Approximate values from a learned model.

ML-DFT (r2SCAN) predicts that Cd1 Cr1 O6 Sr2 in Fm-3m has a distance to the next valence band of 0.008 eV.

ML-r²SCAN+rVV10 gives Cl3 F10 K3 Sn5 in P63mc a distance to the next valence band of 0.001 eV.

ML-DFT (r2SCAN) predicts that F6 Na2 Re1 in P42/mnm has a distance to the next valence band of 0.002 eV.

ML-r²SCAN+rVV10 predicts that Bi2 Dy1 Fr3 O6 in P-3m1 has a distance to the next valence band of 0.161 eV.

ML-r²SCAN+rVV10 predicts that ordered Rb2Ge0.5Si0.5S3 in Cm has a distance to the next valence band of 0.011 eV.

ML-r²SCAN+rVV10 gives Cl6 K1 Mg1 Na1 in P312 a distance to the next valence band of 0.001 eV.

ML-r²SCAN+rVV10 gives Rb4 Sc5 Se14 Te42 Y15 in P21/m a distance to the next valence band of 0.004 eV.

ML-r²SCAN+rVV10 gives Ba3 Bi1 S6 Sc1 in R-3c a distance to the next valence band of 0.038 eV.

ML-DFT (r2SCAN) gives SrAs2O2(OH)4 in C2/c a distance to the next valence band of 0.006 eV.

ML-r²SCAN+rVV10 predicts that S3 Se1 Ti1 in Pnma has a distance to the next valence band of 0.003 eV.

ML-r²SCAN+rVV10 gives As2 Cu1 Na2 Rb3 in P63/mmc a distance to the next valence band of 0.003 eV.

ML-DFT (r2SCAN) predicts that In1 O3 Sb1 in C2/c has a distance to the next valence band of 0.015 eV.

ML-DFT (r2SCAN) predicts that H2 O3 P1 Rb1 Te1 in Cm has a distance to the next valence band of 0.377 eV.

ML-r²SCAN+rVV10 predicts that Ag1 H5 Hf4 N4 O2 in P-1 has a distance to the next valence band of 0.465 eV.

ML-r²SCAN+rVV10 predicts that H4 I4 N1 Tl1 in I41/a has a distance to the next valence band of 0.003 eV.

ML-DFT (r2SCAN) predicts that Bi1 N3 O11 Tc1 in R-3c has a distance to the next valence band of 0.000 eV.